Estimates, from a fitted model

For each compound: ML-estimated highest optical phonon frequency [cm⁻¹]; ML-estimated Debye temperature θ_D [K]; ML-estimated fusion temperature [K]; ML-estimated bulk modulus K [GPa]; ML-estimated thermal conductivity [W/(cm K)]
Bi2SO6, 1151 290 1181 80 0.0149
potassium barium iridium sulfide (K2BaIrS4), 390 210 1241 35.2 0.0141
copper tungsten oxide (CuWO2), 726 320 1762 176 0.064
Gd2GeO5, 820 360 2097 102 0.0279
K2Ga2Cl6, 356 180 549 15.0 0.0097
Pbam Er2GeS5, 398 300 1537 73 0.0150
terbium yttrium boride (Tb0.03Y0.97B2), 680 730 2284 164 0.423
EuFS3, 540 240 964 37.5 0.0181
SbNO, 936 230 858 27.8 0.059
Cu3Au2Se6Cl7, 312 170 607 25.1 0.0083
AgCLiO3, 1531 320 895 49.7 0.0120
Li3Sm2B3O9, 1273 490 1415 102 0.0208
europium tungsten oxide (Eu2W2O7), 716 360 1825 118 0.0276
rubidium terbium iodide (Rb3Tb2I9), 152 110 939 12.3 0.00435
InPbIO2, 535 180 1174 45.3 0.0126
gadolinium nickel oxide (Gd2NiO4), 677 380 2153 149 0.0297
NaKS2Ge, 362 240 847 21.9 0.0102
rubidium cadmium chloride (Rb3Cd2Cl9) (P63/mmc), 291 160 689 16.3 0.0099
Ta2AgSe, 234 210 1683 107 0.071
sodium yttrium manganese oxide (NaYMn2O6), 729 600 1768 181 0.0300
BaZr(TiO3)3, 857 500 1968 131 0.0161
NdRuO4, 711 440 1721 153 0.0366
Li0.3Ta0.4Sb0.6S2, 424 230 1058 31.5 0.0100
K2SrFeC3O9, 1475 400 1085 61 0.0182